Machine-learning estimates, not calculations

Calculations on the lanthanum tristannide (100) (Pm-3m)/tantalum triselenide (10-2) (P21/m) interface with ML-estimated r2SCAN+rVV10 yield a work of separation of 1.34 J/m².